ML estimates for real and hypothetical materials:

At the ML-r²SCAN level, Re5Sn2Ge3 in P4mm shows a size of the spin polarisation at Fermi level of 2.7 %. At the ML-r²SCAN level, monoclinic SeO₃ in Cc, No. 9 shows an estimated least direct gap of 3.38 eV. According to ML-r²SCAN, SrMgGe in Pnma has a widest phonon gap of 13 cm-1. At the ML-r2SCAN+rVV10 level, the CrB-type TaB(010)/CsCl-type NdCd(110) interface shows a contact potential of 0.94 eV.